Estimates, from a fitted model

# ML-estimated band gap [eV]
BaGa2O4 | 4.99
CaBiIO2 | 3.21
Na2MgGe2S6 | 2.98
KAl0.8Te1.2O6 | 3.63
SrCo(OH)4·H2O | 3.57
Hg0.98Zn0.02Cr2S4 | 1.36
RbB0.95Pd0.05Se3 | 1.95
N0.9S0.1O2 (Im-3) | 3.45
Ta6Zn4SeN12 | 1.96
Gd12PbO20 | 4.41
AlOB4 | 2.36
Rb2Ga2SiS6 | 3.63
KYHg3Te2Se3 | 1.36
Pb0.75Ba0.25PtO3 | 1.39
HfO0.05S1.95 | 2.00
TlPb2Br5 (thallium dilead pentabromide) | 3.26